Estimates, from a fitted model

Columns: ML-estimated thermal conductivity k [W/(m K)]; ML-estimated highest phonon frequency [cm-1]; ML-estimated Debye temperature [K]; ML-estimated bulk modulus K [GPa]
Tl₃NbSe₄ is 0.347 284 118 24.0
MgSe₂O₅ is 3.26 873 373 52
KY(MoO₄)₂ is 3.06 928 321 61
Sn3S4 is 1.13 311 220 28.6
LiCaAsO₄ is 3.45 889 475 72
Al2GeS5 is 2.75 507 352 40.2
Nb₃.₅Si₀.₅ (Pm3̄n) is 11.2 323 324 181
Ga0.95Al0.05Se is 10.5 350 211 33.1
GaMg₃Er₂ is 13.6 256 283 54
Ba3Sb3In is 0.77 164 173 30.1
Ba₃AlSb₃ is 0.84 260 182 30.4
Al₀.₀₆As₀.₉₄ is 2.56 357 262 41.2
Na₃SrGe₂ is 1.18 237 253 28.2
YOsSn is 6.8 230 278 123
Ba₁.₉₅Sr₀.₀₅SnO₄ (I4/mmm) is 2.54 637 385 120
CuGaS0.16Se1.84 is 3.20 314 270 70
AgBiO₂ is 1.75 576 192 63
TiSe₃ is 2.08 347 233 44.7
La₂AlV is 2.01 268 193 48.5
Al₂MoO₆ is 9.3 927 791 206
GeNF is 15.1 897 445 65
MgMnO₂ is 8.7 470 672 159
ZnSiSb₂ is 12.8 354 280 59
Y₃SbS₇ (Fm3̄m) is 1.00 372 301 61